Within ML-r2SCAN, the Sn–Zr exchange defect in Zr<sub>5</sub>SnSb<sub>3</sub> in P6<sub>3</sub>/mcm (charge: 0) is found to have an energy cost of swapping two nearby atoms of 3.02 eV.
Within ML-r2SCAN+rVV10, CsNaO<sub>2</sub> in P6<sub>3</sub>/mmc (temperature: 300) is found to have a direction-averaged phonon thermal conductivity of the isotopically pure crystal at 300 K from the Boltzmann transport equation with r2SCAN of 2.24 W/mK.
Within ML-r2SCAN, the (010) facet of NiMnTa<sub>4</sub>O<sub>12</sub> in Cmmm is found to have an ionization energy of 6.11 eV.
Bi<sub>3</sub>AsTe<sub>3</sub> in P2<sub>1</sub>/m was studied in ML-r2SCAN, where its estimated band gap equals 0.19 eV.
Within ML-r2SCAN+rVV10, the (011) surface of SrAl2Se2O2 in Fddd is found to have a surface energy of 0.73 J/m2.
Within ML-RPBE, the (221) facet of SrFeH<sub>3</sub> in Pm-3m is found to have an E<sub>ad</sub> of H using RPBE of -0.42 eV.
Within ML-r2SCAN, Os2GeSi2 in Pbcn (temperature: 300) is found to have a direction-averaged phonon thermal conductivity of the isotopically pure crystal at 300 K from the Boltzmann transport equation with r2SCAN of 5.0 W/mK.
Within ML-r2SCAN, rhodium containing dissolved ruthenium at 800 kelvin is found to have an intergranular segregation free energy of -0.10 eV.
Na(110) in contact with Si-ended X1 oxyorthosilicate-structured La<sub>2</sub>SiO<sub>5</sub>(010) was studied in ML-r2SCAN+rVV10 (remark: this method failed a lab check), where its work of separation equals 0.55 J/m2.
H<sub>26</sub>Pb<sub>32</sub>C<sub>4</sub>O<sub>9</sub> in P-1 was studied in ML-r2SCAN+rVV10, where its CBM effective mass equals 0.45 m_e.
a film of Th(100) (Fm-3m) on Al<sub>2</sub>O<sub>3</sub>(100) (C2/m) was studied in ML-r2SCAN+rVV10 with HSE06 band edges (remark: this method failed a lab check), where its barrier height Φ<sub>Bn</sub> equals 1.40 eV.
Within ML-r2SCAN+rVV10, amorphous B-Si-K-O (cation ratio B:Si:K = 50:44:6) (remark: a learned potential made the glass) is found to have a Young's modulus E of 35.6 GPa.